All results below come from a machine-learned surrogate that estimates what the named method would give; none is a calculation or measurement. Some random noise has been added.

The surrogate r2SCAN+rVV10 prediction for the relaxed work of separation (cost per unit area of detaching the film, with the impurity on the more favourable face) of Sr (111) in contact with Ta-ended Ta2N (10-11) across an interface containing B at a coverage of 2.14 ML (remark: this method has passed no lab check, and failed one on pairs that react) is 2.5 J/m2.
The relaxed separation work (lower of the values for leaving the impurity on the film or on the substrate) obtained with surrogate r2SCAN+rVV10 for CuAu (101) on ZnF2 (110) with B at a coverage of 0.70 ML between them (remark: this method failed a lab check: a work of adhesion's change between two substrates) is about 0.4 J/m2.
[surrogate r2SCAN+rVV10] The relaxed separation work for Pb (111) on B-ended TaB2 (0001) with 5.4 atoms of N per square nanometre where the two meet (remark: this method has passed no lab check, and failed one on pairs that react) is 1.2 J/m2.
The short answer is that the surrogate DFT-r2SCAN relaxed separation work (lower of the values for leaving the impurity on the film or on the substrate) for the Cr (110)/Pd2Si (11-21) junction incorporating H at an areal density of 4.7 nm^-2 (remark: not checked against measurements) is about 2.9 J/m2.
If you need the interfacial work of separation for the Pt (001)/C54-type TiSi2 (001) interface with 1/2 ML of Mn (remark: this method has passed no lab check, and failed one on pairs that react), surrogate r2SCAN+rVV10 gives 5.2 J/m2.
As for the In (101)/β-gallia-type Al2O3 (100) interface with an amount of P equivalent to 0.79 ML (remark: this method failed a lab check: a work of adhesion's change between two substrates), the relaxed separation work with surrogate r2SCAN+rVV10 comes out at 0.29 J/m2.
In the case of Ir (001) deposited over 6.4 Zr atoms per square nanometre on NaF (001) (remark: this method failed a lab check: a work of adhesion's change between two substrates), the relaxed separation work (lower of the values for leaving the impurity on the film or on the substrate) from surrogate r2SCAN+rVV10 is about 0.9 J/m2.
System: an overlayer of Au (001) on WO3 (001) with B impurities at 1.3e15 cm⁻² at the buried interface (remark: this method failed a lab check: a work of adhesion's change between two substrates); functional: surrogate r2SCAN+rVV10; interfacial work of separation: about 1.2 J/m2.
Based on surrogate r2SCAN+rVV10, the work of separation (relaxed separated slabs minus the joined interface, per unit area, with the impurity on its preferred side) for an overlayer of W (110) on C-ended W2C (110) with 1.4e15 atoms/cm² of S at the buried interface (remark: this method has passed no lab check, and failed one on pairs that react) is estimated at 1.3 J/m2.
